To the reader: each result here is what a machine-learned model estimates the named functional would give, not a calculation or measurement. Some random noise has been added.

Within the ML-estimated r2SCAN meta-GGA approximation, the interface segregation energy (referenced to the dopant inside the semiconductor, negative if the best interface site attracts it) for an extra sulfur atom between lattice sites at the junction of Pt2Si and Si(110) (remark: an idealized interface) takes the value about -0.56 eV.
Entry for Cu(111) in contact with rutile-structured RuO2(110) across an interface containing 0.40 ML of carbon (remark: this method has passed no lab check, and failed one on pairs that react): ML-estimated r2SCAN+rVV10 relaxed work of separation (impurity left on the energetically preferred surface) = about 1.9 J m⁻².
Property: work of separation; system: the W(110)/SiO2(0001) (quartz type) interface with 2.4e14 atoms/cm² of silicon (remark: this method failed a lab check: a work of adhesion's change between two substrates); ML-estimated r2SCAN+rVV10 value: 0.3 J m⁻².
For the relaxed separation energy per unit area of the Ir(111)-on-rutile-structured RuO2(101) interface carrying hydrogen at 0.20 monolayer coverage (remark: this method has passed no lab check, and failed one on pairs that react), ML-estimated r2SCAN+rVV10 yields about 2.14 J m⁻².
The ML-estimated r2SCAN+rVV10 data give the work of separation for Pt(001) in contact with X1 oxyorthosilicate-structured La2SiO5(100) across an interface containing 2.9 atoms/nm² of fluorine (remark: this method failed a lab check: a work of adhesion's change between two substrates) as 1.0 J m⁻².
Question: For the Mo_Al–Bi_N complex in wurtzite AlN (P63mc), what is the E_bind for neutral defects (energy cost of separating the pair) in ML-estimated HSE06 hybrid DFT? Answer: 1.88 eV.
Applied to Al on Si's site next to interstitial S in diamond cubic Si (Fd-3m), ML-estimated HSE06 hybrid DFT gives the complex binding energy (neutral defects, energy released on pairing) as 0.5 eV.
For the ZrAg (relaxed from COD 1509569)/Si(001) heterointerface hosting a single magnesium atom replacing Si (remark: an idealized interface), the best-site segregation energy at the ML-estimated r2SCAN meta-GGA level of theory is -3.4 eV.
